ML-DFT-r2SCAN gives the (110) surface of LiFe2GeB4W4 (C2) a work function of 4.13 eV.
ML-DFT-r2SCAN predicts that the (111) C6 Fe1 Ni1 surface (P4/mmm, tetragonal) has a work function of 4.81 eV.